Machine-learning estimates, not calculations

| Crystal | System | Functional | Result |
|---|---|---|---|
| β-Si3N4 | nearest-neighbor pair of a Ta_Si substitution and selenium in place of one nitrogen atom | ML-HSE06 | binding energy (positive if they attract) (between neutral defects) 1.94 eV |
| bixbyite In2O3 | Al on In's site next to Mn on In's site | estimated HSE06 | E_B (neutral) 0.01 eV |